ML-GW (G₀W₀@r2SCAN) gives Au₂O₁₅PSe₆ (space group Pm-3) a predicted E_gap of 2.33 eV.
ML-DFT-HSE06 gives AlAs₃AuCdGa₃ (space group C222₁) a predicted E_gap of 0.12 eV.